Machine-learning estimates (not simulated directly):

Calculations on the SrZr0.25Sn0.75O3/Ba0.5Ca0.5HfO3 heterojunction (substrate: K0.5Ag0.5SbO3(001)) with an ML model of a dielectric-dependent hybrid+SOC (remark: this method failed a lab check) yield a band offset VBM(SrZr0.25Sn0.75O3) − VBM(Ba0.5Ca0.5HfO3) of -0.23 eV.
With ML-r2SCAN+rVV10, we obtain for the lanthanum mercury oxide La2HgO4 (P4/mbm) a predicted band-gap energy of 2.13 eV.
With ML-DFT-r2SCAN, we obtain for Al4FeNi5Te3Rh2 (P-6m2) a G of 43.8 GPa.
Calculations on the potassium sodium gallium arsenide K2NaGaAs2 (Ibam) with ML-DFT-r2SCAN yield a direction-averaged phonon thermal conductivity of the isotopically pure crystal at 300 K from the Boltzmann transport equation with r2SCAN of 1.80 W/m·K.
Calculations on Co vacancy diffusion in Y-Co compound Y7Co6 (R-3m) (path: the easiest) with ML-r2SCAN on a learned potential's paths yield an activation barrier for hopping of 1.23 eV.
With ML-r2SCAN with HSE06 band edges, we obtain for Ni on C's site in Ti4H7C4Br2NO (C2/c) (remark: further charges may be stable) a trap level E_t − E_v (0/-1) of 1.06 eV.
Calculations on Rb3Cd2SbO6 (C2/m) with ML-DFT-r2SCAN yield a predicted band-gap energy of 2.25 eV.
Calculations on Nd on the Ca site (Nd(Ca)) in CaB4S7 (Pmn2_1) with ML-DD-RSH-CAM (remark: further charges may be stable; 4f levels left out) yield a trap level E_t − E_v (+1/0) of 3.19 eV.
With ML-r2SCAN with HSE06's shift, we obtain for Ge63Te18S19 glass (at.%) (remark: a learned potential made the glass; this method failed a lab check) a predicted optical gap E_opt from Tauc extrapolation of 0.40 eV.
With ML-DFT-r2SCAN, we obtain for HfNb3Ge2N5 (P4/mmm) a G of 97 GPa.
With ML-r2SCAN on a learned potential's paths, we obtain for B vacancy diffusion in hafnium tantalum boride HfTa3B4 (I4/mmm) (path: the easiest) an activation barrier for hopping of 2.49 eV.
With ML-r2SCAN+rVV10, we obtain for Ba4Sc3Ag4SbSe12 (Cmcm) a hole effective mass of 0.76 m0.
Calculations on the (331) surface of TiCoNiGa (F-43m) with ML-DFT-r2SCAN yield a workfunction of 4.11 eV.
With ML-DFT-r2SCAN, we obtain for Be2AlCr3Si2O12 (Cmcm) a static relative permittivity of 8.3.
Calculations on the InAsP (P fraction 0.625)/In0.5625Al0.4375As0.5625Sb0.4375 heterojunction (substrate: AlAs0.25Sb0.75(110)) with ML-HSE06+SOC (remark: this method failed a lab check) yield a band offset VBM(InAs0.375P0.625) − VBM(In0.5625Al0.4375As0.5625Sb0.4375) of -0.40 eV.
Calculations on CrCuAgH2Br8 (P4/mmm) with ML-r2SCAN+U yield an ω_p of 1.45 eV.